# Learned estimates of DFT results for possibly hypothetical materials (not simulated directly)

## LiCa2MgN2 (R3m)
ML-r2SCAN results
estimated band gap: 0.0 eV